Learned estimates of DFT results (not first-principles results)

We ran ML-r2SCAN on tetragonal La2Pt3WGe4 (space group P-4m2, #115) and found that its avg. Im ε_inter for λ from 800 to 2500 nm is 29.8. We ran ML-r2SCAN on rhombohedral AuRe4 (space group R-3m, #166) and found that its avg. Im ε_inter for λ from 800 to 2500 nm is 50.2. We ran ML-r2SCAN on monoclinic OAg6Cu5 (space group C2/m, #12) and found that its avg. Im ε_inter for λ from 800 to 2500 nm is 34.4. When monoclinic La4TeO2S (space group P2/m, #10) is calculated with ML-r2SCAN, the avg. Im ε_inter for λ from 800 to 2500 nm is 25.9.